NiCd₂BS₄ (I4̄), (101) surface; ML-DFT (r2SCAN); IP: 5.27 eV
SrSnS3 (Pnma), F on S's site, in the growth that favours it most; ML-r2SCAN with HSE06 band edges (remark: further charges may be stable); midgap formation energy: 0.39 eV
Mn₂SiO₄ (Pnma), at 300 K; ML-r2SCAN+U; isotopically pure lattice thermal conductivity: 4.1 W/m·K
glassy 51.7HfO₂-33.3SiO₂-14.9La₂O₃ (mol%); ML-r2SCAN+rVV10 (remark: a learned potential made the glass); density: 6.56 g/cc
Co₃RuRh₂ (C2); ML-DFT (r2SCAN); estimated bandgap energy: 0.00 eV
1L-MoSSe (S side down)/Al(100) interface; ML-r2SCAN+rVV10 with HSE06 band edges (remark: this method failed a lab check); n-type barrier height: 0.39 eV
NaBe₄H₅(GaH₄)₄ (P4/nmm); ML-DFT (r2SCAN); enthalpy of formation: -0.03 eV atom⁻¹
BaPb₂IF₅ (P4/nmm); ML-DFT (r2SCAN); estimated bandgap energy: 3.35 eV
ZrPa2Al6Ge6 (P-3); ML-DFT (r2SCAN); G-modulus: 50 GPa
RbLiS₂O₇ (P1̄), migration of the S interstitial, ion charge: 1, path: the easiest; ML-HSE06 on a learned potential's paths; activation barrier for hopping: 0.67 eV
CaSiAs₂S₆ (Cm); ML-DFT (r2SCAN); mh*: 1.69 m_0
amorphous As13Si6Te49Se32; ML-r2SCAN+D3 (remark: a learned potential made the glass); energy of formation per atom: 0.01 eV atom⁻¹